Machine-learning estimates, not calculations

{"compound": "4H-silicon carbide", "system": "Mn_i migration, q=0", "method": "ML-r2SCAN", "migration barrier [eV]": 2.53}
{"compound": "Al2O3", "space_group": "C2/m", "system": "Co migration by the interstitial mechanism, θ-phase, charge +3", "method": "ML-estimated r2SCAN", "migration barrier [eV]": 1.47}